Estimates, from a fitted model

For each compound: ML-estimated workfunction [eV]; ML-estimated highest zone-centre phonon frequency [cm⁻¹]
SnTa2Te4: 4.36 223
FePtTi3: 4.10 329
Ru0.92Ni0.08: 5.07 265
BaFe1.9Co0.1As2: 3.18 271
AuCsCl4: 5.31 375
La0.76Sr0.24MnO3: 4.63 633
Dy0.9Ho0.1: 3.20 135
AlSe: 5.36 445
BaCd: 2.67 79.3
W6MnS13: 4.96 457
AsNCl2: 5.15 1045
Mg2N: 3.66 522
Na3BSe3: 4.01 857
Hf4GeC3: 3.78 653
BiBa2TeI2Cl3: 4.78 245
Si6Pd: 4.69 467
La2.4Sr0.6Mn2O7: 3.85 638
Ti6S11: 5.83 369
ZrS1.71Se0.29 [P-3m1]: 5.31 337
NaZrAgO3: 4.38 643
Mg0.2Al0.8C: 3.95 907
La0.16Sr0.84B6: 2.79 1221
Ti0.01Zr0.99C0.91: 3.86 506
SnCoTe: 4.62 258
Ti0.46Si0.54N: 4.29 826
Tl0.16Se0.84: 4.86 256
Nb0.952Au1.9Ag0.1: 4.76 202
Ce0.78Zr0.22B6: 2.84 1269
Sr2EuAl2Ge2C: 2.87 567
SrSi4 [I4/mmm]: 3.87 444
CoB2 [Fm-3m]: 5.12 821
Ti0.3Hf0.7: 4.01 166